Estimates from a network trained on simulations for real and hypothetical materials (not first-principles results)

ML-r2SCAN+rVV10, quasi-harmonic to first order gives Tm₃Zr₃AsS₂ (space group R32, rhombohedral) an average linear CTE at 300 K (r2SCAN) of 8.6 ppm/°C.